Product: CdGa₂SnS₆
ML-estimated band-gap energy: 3.41 electronvolts
Likewise, CsSmMgS₃ possesses an ML-estimated band gap of 3.8 eV.
Importantly, the ML-estimated Young's modulus of SrBaP₂S₇ is 39.6 gigapascals.
The ML-estimated a-axis lattice constant of Ca0.94Fe1.2Co2.8Bi12.08 (Im-3) is 9.93 Å at ambient temperature.
For Sn₃Sb₂, the room-temperature ML-estimated shear modulus is 18.6 GPa.
Ga₀.₈₄Sc₀.₁₆N [No. 186]    ML-estimated elastic constant C44    59 GPa
The standard ML-estimated bulk modulus B of K₃Bi₂Cl₉ is 19.0 GPa.
For the model, NbAgS₃ (space group No. 62) gets an ML-estimated fusion temperature of 1394 K.
The ML-estimated band gap of In₂HgO₃.₇₉Se₀.₂₁ (room temperature) is 2.37 eV.
Similarly, the ML-estimated bandgap of KAu is 2.33 eV.
What's the ML-estimated formation enthalpy of Sn₃Os₂? It's 0.00 eV/atom.
Input parameters for VBiCl: ML-estimated Young modulus = 54 GPa